Predictions of a model fitted to DFT (not calculations)

ML-HSE06 hybrid DFT predicts that Mg14ZnCoO16 in P1 has an enthalpy of formation of -2.67 eV per atom.

ML-HSE06 + spin-orbit coupling predicts that AlP0.375Sb0.625/Hg0.5Cd0.5S on GaAs0.3125P0.6875(001) (remark: this method failed a lab check) has a conduction band lineup (Hg0.5Cd0.5S measured from AlP0.375Sb0.625) of -0.71 eV.

ML-HSE06 + spin-orbit coupling gives the Al0.6875Ga0.3125As0.5P0.5/MgS0.125Se0.3125Te0.5625 interface, (110) orientation, at the in-plane lattice constant of GaAs (remark: this method failed a lab check) a conduction band lineup (MgS0.125Se0.3125Te0.5625 measured from Al0.6875Ga0.3125As0.5P0.5) of 0.00 eV.

ML-HSE06 hybrid DFT predicts that Ba3FeAl8Si10O36 in P2/m has a predicted energy gap of 4.10 eV.

ML-r²SCAN+rVV10 predicts that Ru(0001) in contact with ZrO2-terminated BaZrO3(001) (remark: this method failed a lab check) has a work of separation of 1.43 J/m2.

ML-r2SCAN meta-GGA gives BaAl2AsPd in P-3m1 a plasma energy ħω_p of 3.76 eV.

ML-r²SCAN+rVV10 with HSE06 band edges gives P63/mmc Hf(10-11) on Im-3 CoSb3(110) (remark: this method failed a lab check) a Schottky barrier height for electrons of 0.63 eV.

ML-r²SCAN+U predicts that the (10-11) surface of SrAl2O4 in R-3m has an ionisation energy of 5.27 eV.